Estimates from a network trained on simulations for possibly hypothetical materials

compound  symmetry  case  theory  remark  result
triclinic O18 Ru7 Sr2  P-1  neutral Sr monovacancy, Sr-rich  ML-r²SCAN  -  energy of formation 8.2 eV
rhombohedral Al6 Cu7 Rh1  R-3m  neutral Cu monovacancy, Cu-rich  ML-r²SCAN  -  energy of formation 0.2 eV
glassy Hf0.79La0.11Si0.1O1.94  -  -  ML-r2SCAN with HSE06's shift  a learned potential made the glass; this method failed a lab check  estimated optical band gap (Tauc) 5.6 eV
glassy H-C-Si-N (26 at.% C, 17 at.% Si and 13 at.% N, balance H, 2.196 g/cc)  -  -  ML-r2SCAN+rVV10  a learned potential made the glass  formation energy -0.2 eV atom⁻¹
BaCaS2  P4/mmm  -  ML-DD-r2SCANH with spin-orbit coupling  -  estimated Eg 3.7 eV
AlAs0.875P0.125/Al0.375Ga0.625As0.75Sb0.25 on InAs(001)  -  -  ML-HSE06+SOC  this method failed a lab check  conduction band step from AlAs0.875P0.125 to Al0.375Ga0.625As0.75Sb0.25 0.0 eV
tetragonal Ta1 Te1(001) surface  P4/nmm  -  ML-r2SCAN+rVV10  -  electron work function 3.9 eV
orthorhombic Bi2 Mo1 O6  Pca21  -  ML-G0W0 with spin-orbit coupling  -  estimated Eg 3.3 eV